{"formula": "Tl(0001)/CaWO4(001) stack", "xc": "ML-r2SCAN+rVV10", "remark": "this method failed a lab check", "W_sep [J m⁻²]": 0.33}
{"formula": "Al3Sc(111)/Li-terminated LiAlO2(101) stack", "xc": "ML-r2SCAN+rVV10", "remark": "this method failed a lab check", "W_sep [J m⁻²]": 0.84}
{"formula": "Mg(0001)/Sr2TiO4(001) stack", "xc": "ML-r2SCAN+rVV10", "remark": "this method failed a lab check", "W_sep [J m⁻²]": 0.84}
{"formula": "Os(0001) on B-ended AlB2(10−14) (aluminium diboride structure)", "xc": "ML-r2SCAN+rVV10", "remark": "this method failed a lab check", "W_sep [J m⁻²]": 4.03}